These calculated values have been blurred a little, so none is exact

{"formula": "alpha-quartz SiO2", "case": "(As_Si + Hf_Si) complex", "xc": "approximate HSE06", "remark": "As_Si–Hf_Si(-1) has rearranged away from the named sites; the host may rearrange around As_Si–Hf_Si(-1)", "binding energy for (As_Si–Hf_Si)^- from As_Si^- + Hf_Si^0 (positive if bound) [eV]": 1.17}
{"formula": "4H-SiC", "case": "(P_Si + v_Si) complex", "xc": "approximate HSE06", "remark": "P_Si–v_Si can rearrange into a lower defect; v_Si(-4) may not be converged; v_Si can rearrange into a lower defect", "binding energy for (P_Si–v_Si)^3- from P_Si^+ + v_Si^4- (positive if bound) [eV]": 1.9}
{"formula": "cubic Y2O3", "case": "Ca_Y", "xc": "approximate HSE06", "(0/−) CTL above the VBM [eV]": 0.87}
{"formula": "HfZrO4", "sg": "Pc, #7", "case": "(Al_Hf + Ga_Hf) complex, an ordered alloy", "xc": "approximate HSE06", "remark": "some electrons of Al_Hf–Ga_Hf(-4) may be the host's own; Al_Hf–Ga_Hf(-4) may not be converged", "(2−/4−) CTL above the VBM [eV]": 4.96}
{"formula": "monoclinic HfO2", "sg": "P21/c", "case": "Ba on Hf's site next to Nb on Hf's site", "xc": "approximate HSE06", "binding energy for (Ba_Hf–Nb_Hf)^2- from Ba_Hf^2- + Nb_Hf^0 (positive if bound) [eV]": 0.7}
{"formula": "alpha-GaN", "case": "(F_i + F_i) complex", "xc": "approximate HSE06", "remark": "the host may rearrange around F_i–F_i(+2); a lower state of F_i–F_i(+2) may be missing; F_i can rearrange into a lower defect", "binding energy for EF at the VBM (positive if bound) [eV]": 3.82}
{"formula": "beta-Ga2O3", "sg": "C2/m", "case": "Be on Ga's site next to a vacancy of Ga", "xc": "approximate HSE06", "remark": "Be_Ga–v_Ga(+1) can rearrange into a lower defect; a lower state of Be_Ga–v_Ga(+1) may be missing; Be_Ga–v_Ga can rearrange into a lower defect; v_Ga(+1) can rearrange into a lower defect; the host may rearrange around v_Ga(+1); v_Ga can rearrange into a lower defect", "binding energy for (Be_Ga–v_Ga)^+ from Be_Ga^0 + v_Ga^+ (positive if bound) [eV]": 0.88}
{"formula": "diamond cubic Si", "sg": "Fd-3m", "case": "In on Si's site next to Te on Si's site", "xc": "approximate HSE06", "binding energy for (In_Si–Te_Si)^0 from In_Si^- + Te_Si^+ (positive if bound) [eV]": 1.34}
{"formula": "c-In2O3", "case": "Al_In", "xc": "approximate HSE06", "(+/0) CTL above the VBM [eV]": 0.32}
{"formula": "rock-salt MgO", "case": "(Al_Mg + v_O) complex", "xc": "approximate HSE06", "remark": "at or just beyond a band edge in HSE06", "(+/0) CTL above the VBM [eV]": 6.92}
{"formula": "hexagonal La2O3", "sg": "P-3m1", "case": "N on O's site", "xc": "approximate HSE06", "(0/−) CTL above the VBM [eV]": 2.26}
{"formula": "baddeleyite (ZrO2)", "case": "(Ca_Zr + N_O) complex", "xc": "approximate HSE06", "binding energy for EF at midgap (positive if bound) [eV]": -0.63}
{"formula": "zinc-blende SiGe", "sg": "F-43m", "case": "P on Si's site next to Sb on Si's site, an ordered alloy", "xc": "approximate HSE06", "remark": "at or just beyond a band edge in HSE06", "(+/0) CTL above the VBM [eV]": 1.26}
{"formula": "α-Al2O3", "case": "(Ga_Al + La_Al) complex", "xc": "approximate HSE06", "(0/2−) CTL above the VBM [eV]": 7.34}
{"formula": "sphalerite ZnTe", "case": "(P_Te + P_Te) complex", "xc": "approximate HSE06", "binding energy for neutral defects (positive if bound) [eV]": 0.51}
{"formula": "C", "sg": "Fd-3m", "case": "S on C's site next to Sn on C's site", "xc": "approximate HSE06", "remark": "S_C–Sn_C(0) has rearranged away from the named sites; the host may rearrange around S_C–Sn_C(0); S_C–Sn_C(0) may not be converged", "binding energy for (S_C–Sn_C)^0 from S_C^0 + Sn_C^0 (positive if bound) [eV]": 0.43}
{"formula": "AlN", "sg": "P63mc", "case": "Ga migration by the interstitial mechanism, wurtzite, charge +3", "xc": "approximate r²SCAN", "migration energy for two-dimensional diffusion in the (0 0 1) plane [eV]": 1.58}
{"formula": "c-BN", "case": "(C_B + v_N) complex", "xc": "approximate HSE06", "remark": "C_B–v_N(-2) can rearrange into a lower defect; the host may rearrange around C_B–v_N(-2); C_B–v_N can rearrange into a lower defect", "(0/2−) CTL above the VBM [eV]": 5.07}
{"formula": "InP", "sg": "F-43m, #216", "case": "Co interstitial migration, zinc-blende, q=+1, unpaired electrons: 2", "xc": "approximate HSE06", "remark": "The search reached its limit of time before it had tried every likely hop, so a lower path is likelier than usual", "three-dimensional migration energy [eV]": 0.58}
{"formula": "diamond-cubic Ge", "sg": "Fd-3m", "case": "C on Ge's site next to P on Ge's site", "xc": "approximate HSE06", "binding energy for neutral defects (positive if bound) [eV]": 0.04}